At the ML-r2SCAN with HSE06's shift level, (TiO2)0.693(Bi2O3)0.307 glass (remark: a learned potential made the glass; this method failed a lab check) shows a n at 633 nm of 2.426.